Machine-learning estimates, not calculations

Within estimated HSE06, Al on Si's site next to Sb on C's site in 4H-SiC is found to have a binding energy with the Fermi level at the conduction band's bottom of 0.59 eV.